# Values estimated by a neural network for known or invented materials (not first-principles results)

With ML-DFT-r2SCAN, we obtain for Hg2CdMnTe2Se2 (No. 24) (temperature: 300) a mean lattice thermal conductivity with one isotope of each element at 300 K by the Boltzmann equation in r2SCAN of 0.66 W/(m K). With ML-r2SCAN+rVV10, we obtain for InMgCaSiSb (No. 15) a mean lattice thermal conductivity with one isotope of each element at 300 K by the Boltzmann equation in r2SCAN of 1.52 W/(m K). Calculations on PtGa2Zr2Ca2O10 (No. 6) (300 K) with ML-DFT-r2SCAN yield an isotopically pure lattice thermal conductivity of 3.7 W/(m K). Calculations on Ga2Cu2TeSe3 (No. 5) with ML-DFT-r2SCAN yield a mean lattice thermal conductivity with one isotope of each element at 300 K by the Boltzmann equation in r2SCAN of 7.6 W/(m K). With ML-DFT-r2SCAN, we obtain for Ba3WN4 (Pnma) (at 300 K) an isotopically pure lattice thermal conductivity of 1.07 W/(m K). With ML-DFT-r2SCAN, we obtain for CaAu2Se4O16 (No. 12) (300 K) an isotopically pure lattice thermal conductivity of 1.84 W/(m K). Calculations on Sm3TlO6 (No. 148) with ML-DFT-r2SCAN yield a mean lattice thermal conductivity with one isotope of each element at 300 K by the Boltzmann equation in r2SCAN of 6.5 W/(m K). With ML-DFT-r2SCAN, we obtain for In2ZnAg2S5 (No. 20) (temperature: 300) a mean lattice thermal conductivity with one isotope of each element at 300 K by the Boltzmann equation in r2SCAN of 1.05 W/(m K). With ML-DFT-r2SCAN, we obtain for KCa15As25 (P21/c) (at 300 K) an isotopically pure lattice thermal conductivity of 1.44 W/(m K). Calculations on In6Zn5SiTe3S12 (No. 36) (temperature: 300) with ML-r2SCAN+rVV10 yield a mean lattice thermal conductivity with one isotope of each element at 300 K by the Boltzmann equation in r2SCAN of 2.76 W/(m K). With ML-DFT-r2SCAN, we obtain for Sc2AuLaTe6 (No. 36) (300 K) an isotopically pure lattice thermal conductivity of 0.98 W/(m K). With ML-DFT-r2SCAN, we obtain for Zn3Sb2Se6 (No. 217) (temperature: 300) a mean lattice thermal conductivity with one isotope of each element at 300 K by the Boltzmann equation in r2SCAN of 2.86 W/(m K).